These calculated values have been blurred a little, so none is exact

Compound, Space group, System, Method, Binding energy E_b for C_O[2−] + Nb_Hf[−] → (C_O–Nb_Hf)[3−] (energy cost of separating the pair) [eV]
monoclinic HfO₂, #14, Nb-on-Hf substitution adjacent to a C-on-O substitution, approximate HSE06, -0.43